Estimated by a model fitted to DFT

{"formula": "P-3m1 SnSe2(0001) on P42/mnm SnO2(100)", "xc": "ML-r2SCAN+rVV10", "interfacial work of separation [J/m²]": 0.29}
{"formula": "Fm-3m CeO2(110) on Fm-3m KF(100)", "xc": "ML-r2SCAN+rVV10", "interfacial work of separation [J/m²]": 0.87}
{"formula": "film of Zr(0001) on W2C(111)", "xc": "ML-r2SCAN+rVV10", "remark": "this method has passed no lab check, and failed one on pairs that react", "interfacial work of separation [J/m²]": 4.35}
{"formula": "Fm-3m InTe(100) on I41/a HfGeO4(001)", "xc": "ML-r2SCAN+rVV10", "remark": "this method failed a lab check: work of separation", "interfacial work of separation [J/m²]": 0.36}
{"formula": "Ta3S2(010) on a ScGe(010) substrate", "xc": "ML-r2SCAN+rVV10", "interfacial work of separation [J/m²]": 1.05}
{"formula": "AuZn(110) on a Zn2V2O7(021) substrate", "xc": "ML-r2SCAN+rVV10", "remark": "this method failed a lab check: work of separation", "interfacial work of separation [J/m²]": 0.97}
{"formula": "Cu2CdSiTe4(001) on a KHgF3(100) substrate", "xc": "ML-r2SCAN+rVV10", "interfacial work of separation [J/m²]": 0.81}
{"formula": "CuZn(110) on OsO2(101) (rutile structure)", "xc": "ML-r2SCAN+rVV10", "remark": "this method has passed no lab check, and failed one on pairs that react", "interfacial work of separation [J/m²]": 1.89}
{"formula": "Fm-3m Al(100) on Fm-3m AgBr(100)", "xc": "ML-r2SCAN+rVV10", "remark": "this method failed a lab check: work of separation", "interfacial work of separation [J/m²]": 1.06}
{"formula": "film of Cr(110) on AlF3(10−10)", "xc": "ML-r2SCAN+rVV10", "remark": "this method failed a lab check: a work of adhesion's change between two substrates", "interfacial work of separation [J/m²]": 0.92}
{"formula": "Pd4Se(001) on a CoPt(001) substrate", "xc": "ML-r2SCAN+rVV10", "interfacial work of separation [J/m²]": 3.91}
{"formula": "Mg2Ge(110) on a BiAlO3(11-20) substrate", "xc": "ML-r2SCAN+rVV10", "interfacial work of separation [J/m²]": 1.99}
{"formula": "film of V(110) on RuO2(101)", "xc": "ML-r2SCAN+rVV10", "remark": "this method has passed no lab check, and failed one on pairs that react", "interfacial work of separation [J/m²]": 5.8}
{"formula": "K2PtCl6(100) on a SiO2(100) (I-42d) substrate", "xc": "ML-r2SCAN+rVV10", "interfacial work of separation [J/m²]": 0.61}
{"formula": "film of Pt(001) on Zr-terminated Zr2SnC(0001)", "xc": "ML-r2SCAN+rVV10", "remark": "this method has passed no lab check, and failed one on pairs that react", "interfacial work of separation [J/m²]": 6.18}
{"formula": "P42/mnm IrO2(100) on I4/mmm TaNi2(110)", "xc": "ML-r2SCAN+rVV10", "interfacial work of separation [J/m²]": 4.4}